{"compound": "monoclinic Ba3Ti2WO9", "space_group": "C2/m", "method": "ML-r2SCAN+U", "remark": "without LO-TO splitting", "highest zone-center phonon frequency [cm-1]": 749}
{"compound": "hexagonal Ba2SrGaN3", "space_group": "P63/m", "method": "ML-r2SCAN meta-GGA", "remark": "without LO-TO splitting", "highest zone-center phonon frequency [cm-1]": 617}
{"compound": "orthorhombic KLi4AgRu2F16", "space_group": "Pban", "method": "ML-r2SCAN meta-GGA", "remark": "without LO-TO splitting", "highest zone-center phonon frequency [cm-1]": 677}
{"compound": "monoclinic Na3BaMgPN4", "space_group": "P21", "method": "ML-r2SCAN meta-GGA", "remark": "without LO-TO splitting", "highest zone-center phonon frequency [cm-1]": 870}
{"compound": "cubic Ta6Mn16V7", "space_group": "Fm-3m", "method": "ML-r2SCAN meta-GGA", "remark": "without LO-TO splitting", "highest zone-center phonon frequency [cm-1]": 380}
{"compound": "monoclinic LaInGe2O7", "space_group": "P21/c", "method": "ML-r2SCAN+U", "remark": "without LO-TO splitting", "highest zone-center phonon frequency [cm-1]": 869}
{"compound": "orthorhombic ordered Zr0.875Ti0.125O2", "space_group": "Amm2", "method": "ML-PBE0", "remark": "without LO-TO splitting", "highest zone-center phonon frequency [cm-1]": 772}
{"compound": "tetragonal Cs2AgMnF6", "space_group": "I4/mmm", "method": "ML-r2SCAN+U", "remark": "without LO-TO splitting", "highest zone-center phonon frequency [cm-1]": 522}
{"compound": "monoclinic SrGa2B6O13", "space_group": "C2/m", "method": "ML-r2SCAN+rVV10", "remark": "without LO-TO splitting", "highest zone-center phonon frequency [cm-1]": 1459}
{"compound": "rhombohedral LaY2ScSe6", "space_group": "R3", "method": "ML-r2SCAN+rVV10", "remark": "without LO-TO splitting", "highest zone-center phonon frequency [cm-1]": 239}
{"compound": "monoclinic Sr3Be2O5", "space_group": "P21/c", "method": "ML-r2SCANh", "remark": "without LO-TO splitting", "highest zone-center phonon frequency [cm-1]": 1024}
{"compound": "monoclinic ordered Mg0.25Cd0.75SiAs0.5P1.5", "space_group": "P21/c", "method": "ML-r2SCANh", "remark": "without LO-TO splitting", "highest zone-center phonon frequency [cm-1]": 495}
{"compound": "monoclinic NiVTa2O8", "space_group": "C2/c", "method": "ML-HSE06 hybrid DFT", "remark": "without LO-TO splitting", "highest zone-center phonon frequency [cm-1]": 886}
{"compound": "orthorhombic Sr2NiIrO6", "space_group": "Fddd", "method": "ML-r2SCAN+U", "remark": "without LO-TO splitting", "highest zone-center phonon frequency [cm-1]": 769}
{"compound": "NaBaAlWO6", "space_group": "F-43m", "method": "ML-r2SCANh", "remark": "without LO-TO splitting", "highest zone-center phonon frequency [cm-1]": 887}
{"compound": "monoclinic La2HgIrO6", "space_group": "P21/c", "method": "ML-r2SCAN meta-GGA", "remark": "without LO-TO splitting", "highest zone-center phonon frequency [cm-1]": 630}